Estimates, from a fitted model

In Cu2SiHgTe4 the ML-estimated band gap is 0.78 electron volts at room temperature.
By comparison, the ML-estimated fundamental band gap of Gd2MgO4 (gadolinium magnesium oxide) is 5.72 eV.